* amorphous Ge₁₆Sb₅₅Te₁₀Se₁₉ (at.%): ML-r2SCAN+rVV10 (remark: a learned potential made the glass) mass density 5.74 g/cm^3